A fitted model's guesses for possibly hypothetical materials

ML-r2SCAN with hybrid band edges run on amorphous Al₀.₈Lu₀.₂O₁.₅/1L-MoSe₂ heterojunction (remark: a learned potential made the glass; this method failed a lab check) finished: conduction band lineup (Al₀.₈Lu₀.₂O₁.₅ measured from MoSe₂) = 1.98 eV
ML-r2SCAN with hybrid band edges run on amorphous Si₀.₆Ca₀.₄O₁.₆/GaAs heterojunction (remark: a learned potential made the glass; this method failed a lab check) finished: conduction band lineup (Si₀.₆Ca₀.₄O₁.₆ measured from GaAs) = 2.98 eV
ML-r2SCAN with hybrid band edges run on amorphous Y₀.₉Si₀.₁O₁.₅₅/4H-SiC heterojunction (remark: a learned potential made the glass; this method failed a lab check) finished: conduction band lineup (Y₀.₉Si₀.₁O₁.₅₅ measured from 4H-SiC) = 0.33 eV
ML-r2SCAN with hybrid band edges run on amorphous Al₀.₆Si₀.₄O₀.₃₈N₀.₈₈/1L-WS₂ heterojunction (remark: a learned potential made the glass; this method failed a lab check) finished: conduction band lineup (Al₀.₆Si₀.₄O₀.₃₈N₀.₈₈ measured from WS₂) = 1.50 eV
ML-r2SCAN with hybrid band edges run on amorphous Be0.8Al0.2O1.1 on Ge (remark: a learned potential made the glass; this method failed a lab check) finished: conduction band lineup (Be₀.₈Al₀.₂O₁.₁ measured from Ge) = 3.78 eV
ML-r2SCAN with hybrid band edges run on amorphous Sm₀.₉P₀.₁O₁.₆/1L-WSe₂ heterojunction (remark: a learned potential made the glass; this method failed a lab check; 4f levels left out) finished: conduction band lineup (Sm₀.₉P₀.₁O₁.₆ measured from WSe₂) = 2.73 eV
ML-r2SCAN with hybrid band edges run on amorphous Ti₀.₈P₀.₂O₁.₈N₀.₂/1L-MoS₂ heterojunction (remark: a learned potential made the glass; this method failed a lab check) finished: conduction band lineup (Ti₀.₈P₀.₂O₁.₈N₀.₂ measured from MoS₂) = 0.60 eV
ML-r2SCAN with hybrid band edges run on amorphous La₀.₈Y₀.₂O₁.₅/3C-SiC heterojunction (remark: a learned potential made the glass; this method failed a lab check) finished: conduction band lineup (La₀.₈Y₀.₂O₁.₅ measured from 3C-SiC) = 2.84 eV
ML-r2SCAN with hybrid band edges run on amorphous La2Zr2O7 on Ge (remark: a learned potential made the glass; this method failed a lab check) finished: conduction band lineup (La₂Zr₂O₇ measured from Ge) = 2.64 eV
ML-r2SCAN with hybrid band edges run on amorphous Ca₂Ta₂O₇/InGaP₂ heterojunction (remark: a learned potential made the glass; this method failed a lab check) finished: conduction band lineup (Ca₂Ta₂O₇ measured from InGaP₂) = 1.84 eV
ML-r2SCAN with hybrid band edges run on amorphous Ti0.7Hf0.3O2 on InGaSb2 (remark: a learned potential made the glass; this method failed a lab check) finished: conduction band lineup (Ti₀.₇Hf₀.₃O₂ measured from InGaSb₂) = 1.68 eV
ML-r2SCAN with hybrid band edges run on amorphous YO₁.₂₉N₀.₁₄/GaN heterojunction (remark: a learned potential made the glass; this method failed a lab check) finished: conduction band lineup (Y₁O₁.₂₉N₀.₁₄ measured from GaN) = 1.22 eV